Values estimated by a neural network for real and hypothetical materials (not simulated directly)

Formula, Space group, Case, Method, Remark, Result
Ni7AgS16, #191, -, ML-HSE06, -, predicted energy band gap 0.00 eV
"crystalline HfNbC2/a-Al2O3 gate stack, with 2 interfacial O atoms per nm²", -, -, ML-r²SCAN, a learned potential made the glass, unrelaxed work of separation 2.97 J/m^2
Bi2Se2S, #160, bismuth-site lead (Pb_Bi), ML-HSE06, further charges may be stable, (0/-) defect level above the top of the valence band 0.03 eV
NiSi2 (110)/ML MoS2 junction, -, -, ML-r²SCAN+rVV10, -, unrelaxed work of separation W_sep 0.37 J/m^2
Fe5Ge2, #166, "neutral germanium vacancy (V_Ge), Ge-rich", ML-r²SCAN, -, defect formation energy 1.18 eV
In8NiLa2, #123, -, ML-r²SCAN, -, heat of formation -0.49 eV atom⁻¹
BaSiSeO6, #5, -, ML-HSE06, -, ε∞ 3.10
film of cubic SrTl (111) on tetragonal SnO2 (101), -, -, ML-r²SCAN+rVV10, this method failed a lab check, ideal work of separation 2.23 J/m^2
non-crystalline (B2O3)0.55(HfO2)0.45, -, -, ML-r²SCAN+rVV10, a learned potential made the glass, tensile modulus 65 GPa
Cu3Zn2As2, #12, -, ML-r²SCAN, -, bare plasma frequency ωpl 4.32 eV
Ga2GeSe4, #164, temperature: 300, ML-r²SCAN, -, "directionally averaged lattice thermal conductivity κl at 300 K for a monoisotopic composition (Peierls–Boltzmann equation, r2SCAN) 3.12 W/mK"
LaCu2Ge2, I4/mmm, (103) surface, ML-r²SCAN, -, work function 3.81 eV
cubic BAs (110)/cubic Ca3PN (110), -, -, ML-r²SCAN+rVV10 with HSE06 band edges, -, ΔEv (BAs relative to Ca3PN) -0.84 eV
BaGeSiS4, #11, "silicon-site cobalt (Co_Si), in the growth that favours it most", ML-r²SCAN+rVV10 with HSE06 band edges, further charges may be stable, defect formation energy with EF halfway between the VBM and CBM 1.11 eV
TaTiHf2Pb2BaKO12, #2, -, ML-HSE06, -, predicted energy band gap 3.54 eV
Au15Bi8Li5, #166, -, ML-r²SCAN, -, heat of formation -0.19 eV atom⁻¹
Pb2TeCl2, #62, "neutral chlorine vacancy (V_Cl), Cl-rich", ML-r²SCAN+rVV10, -, defect formation energy 3.14 eV
sodium yttrium borohydride (NaY(BH4)4), #20, -, ML-r²SCAN, -, predicted energy band gap 6.40 eV
ZnAuON, Pca21, Al on Zn's site, ML-HSE06, further charges may be stable, (+/0) defect level above the top of the valence band 1.74 eV
junction between InP and GaAs1−xPx (x = 0.0625) grown on GaAs(001), -, -, ML-HSE06 + SOC, this method failed a lab check, ΔEc (GaAs0.9375P0.0625 relative to InP) 0.17 eV
Ru2FeAl4Ti(11-21) surface, #189, -, ML-r²SCAN, -, work function 4.49 eV
V15NbZn24O64(021) surface, #8, -, ML-r²SCAN, -, specific surface energy 0.76 J/m^2
BiAgP2Se6, #62, -, ML-r²SCAN and r²SCAN+rVV10, -, ε∞ 9.1
SiGeS3, #14, sulfur antisite on the silicon site (S_Si), ML-r²SCAN+rVV10 with HSE06 band edges, further charges may be stable, (+/0) defect level above the top of the valence band 0.62 eV